# Estimates from a network trained on simulations for materials that may not exist (not simulated directly)

ML-r2SCAN gives the (100) Cu5KSi3 surface (Cmcm) an E_vac − EF of 3.45 eV.
ML-r2SCAN gives Sr2Ag3Ge4Ba (P-4m2) a plasma frequency of 3.74 eV.
ML-r2SCAN+rVV10 predicts that LaCu4Ni4Pd2Au4 (Pnma) has a modulus of rigidity (G) of 50 GPa.
ML-r2SCAN+rVV10 gives WZnB4C16N16 (P-3m1) a modulus of rigidity (G) of 8.5 GPa.
ML-HSE06 gives AgTmSe2 (P212121) (remark: 4f levels left out) an estimated electronic band gap of 2.08 eV.
ML-HSE06 gives KC6OF5·2H2O (C2/c) an estimated electronic band gap of 4.62 eV.
an ML model of the study of adsorption in HSE06+D4 (starting from r2SCAN's structures) predicts that the (110) Pd6Nb3Ge2 surface (Im-3m) has a ΔE_ads(CH3) at the HSE06-D4 level of -0.15 eV.
ML-r2SCAN predicts that a neutral N vacancy (V_N) in NbHf4N4 (I4/m) (N-rich chemical potentials) has an energy of formation of 3.78 eV.
ML-r2SCAN+rVV10 predicts that NaDyO2 (Fd-3m) has a CBM effective mass of 0.55 m_0.
ML-r2SCAN predicts that Ga2ScCa3 (Ibam) has a formation energy per atom of -0.39 eV per atom.
ML-r2SCAN+rVV10 with HSE06 band edges gives a Pb (111)/WO3 (010) stack an n-type Schottky barrier of 0.09 eV.
ML-r2SCAN gives the (010) ZnNa2SiO4 surface (Pmn21) an IP of 4.80 eV.